According to ML-HSE06 with spin-orbit coupling where it matters, averaged at 300 K, over all directions, Ga<sub>6</sub>Te<sub>7</sub> (P2<sub>1</sub>/m) has a direction-averaged hole mass from HSE06 of 0.306 m_e.